Estimated by a model fitted to DFT

α-Al2O3, Zn–Sr complex (Zn_Al–Sr_Al) by ML-estimated HSE -> binding energy (positive if they attract) (between neutral defects) 0.77 eV
m-HfO2, W–C complex (W_Hf–C_O) by ML-estimated HSE -> binding energy (positive if they attract) (C_O(-2) + W_Hf(+1) → C_O–W_Hf(-1)) 2 eV
wurtzite AlN, Sc–Cl complex (Sc_Al–Cl_N) by surrogate HSE -> binding energy (positive if they attract) (Cl_N(+1) + Sc_Al(0) → Cl_N–Sc_Al(+1)) 0.5 eV
CuAu-I ordered InGaAs2 in P-4m2, O on As's site next to interstitial H, an ordered alloy by ML-estimated HSE -> binding energy (positive if they attract) (O_As(+1) + H_i(+1) → O_As–H_i(+2)) 0.51 eV
diamond cubic Si, Zn–Ag complex (Zn_Si–Ag_Si) by ML-estimated HSE -> binding energy (positive if they attract) (Ag_Si(0) + Zn_Si(-1) → Ag_Si–Zn_Si(-1)) 1.69 eV
h-BN, Ta–Be complex (Ta_B–Be_B) by ML-estimated HSE -> binding energy (positive if they attract) (Be_B(-1) + Ta_B(+1) → Be_B–Ta_B(0)) 1.3 eV
monoclinic InGaZnO4 in P2/m, In–Y complex (In_i–Y_In), an ordered alloy by ML-predicted HSE -> binding energy (positive if they attract) (between neutral defects) 0.26 eV
HfSiO4 in I41/amd, Be on Hf's site next to Y on Si's site by ML-estimated HSE -> binding energy (positive if they attract) (Fermi level at the valence band's top) 1.53 eV
α-CaF2, vacancy–Sc complex (V_F–Sc_Ca) by ML-predicted HSE -> binding energy (positive if they attract) (Sc_Ca(+1) + v_F(+1) → Sc_Ca–v_F(+2)) -0.53 eV
β-Si3N4 in P63/m, O–La complex (O_i–La_Si) by ML-estimated HSE -> binding energy (positive if they attract) (La_Si(-1) + O_i(0) → La_Si–O_i(-1)) 1.15 eV
zinc-blende Si0.5Ge0.5, W–Pd complex (W_Ge–Pd_Si), an ordered alloy by ML-estimated HSE -> binding energy (positive if they attract) (Pd_Si(-1) + W_Ge(0) → Pd_Si–W_Ge(-1)) 1.15 eV
zinc-blende InP in F-43m, F on P's site next to Si on In's site by estimated HSE -> binding energy (positive if they attract) (F_P(+2) + Si_In(+1) → F_P–Si_In(+3)) -0.17 eV
diamond-cubic Ge, Sb–C complex (Sb_Ge–C_Ge) by estimated HSE -> binding energy (positive if they attract) (C_Ge(0) + Sb_Ge(+1) + e⁻ → C_Ge–Sb_Ge(0)) 0.06 eV
zinc-blende ZnTe, Si–Hf complex (Si_Te–Hf_Zn) by estimated HSE -> binding energy (positive if they attract) (Hf_Zn(+2) + Si_Te(0) → Hf_Zn–Si_Te(+2)) 0.48 eV
β-Ga2O3 in C2/m, Cd on Ga's site next to interstitial Li by ML-predicted HSE -> binding energy (positive if they attract) (Cd_Ga(-1) + Li_i(+1) → Cd_Ga–Li_i(0)) 0.63 eV
C in Fd-3m, Ge on C's site next to interstitial vanadium (V, which isn't a vacancy) by ML-estimated HSE -> binding energy (positive if they attract) (between neutral defects) 0.85 eV
Cu2O in Pn-3m, Zr on Cu's site next to interstitial Fe by ML-HSE -> binding energy (positive if they attract) (between neutral defects) 0.81 eV
bixbyite In2O3, P–Mo complex (P_O–Mo_In) by surrogate HSE -> binding energy (positive if they attract) (Mo_In(+2) + P_O(+5) → Mo_In–P_O(+7)) -2.87 eV
B4 ZnO, Li–Ga complex (Li_i–Ga_Zn) by ML-estimated HSE -> binding energy (positive if they attract) (Fermi level at mid-gap) -0.56 eV
α-quartz SiO2 in P3221, C–Hf complex (C_i–Hf_Si) by surrogate HSE -> binding energy (positive if they attract) (Hf_Si(0) + C_i(-2) → Hf_Si–C_i(-2)) 1.37 eV
alpha-GaN, pair made of interstitial vanadium and N-site O by estimated HSE -> binding energy (positive if they attract) (O_N(+1) + vanadium_i(+1) → O_N–vanadium_i(+2)) -0.42 eV
zinc-blende ZnS in F-43m, Ni–N complex (Ni_i–N_i) by ML-estimated HSE -> binding energy (positive if they attract) (N_i(-1) + Ni_i(+1) → N_i–Ni_i(0)) 1.15 eV
cassiterite (SnO2), Cl–C complex (Cl_O–C_O) by ML-HSE -> binding energy (positive if they attract) (C_O(+2) + Cl_O(+1) → C_O–Cl_O(+3)) -0.23 eV
monoclinic ZrO2, O–Li complex (O_i–Li_i) by estimated HSE -> binding energy (positive if they attract) (Li_i(+1) + O_i(-2) → Li_i–O_i(-1)) 0.85 eV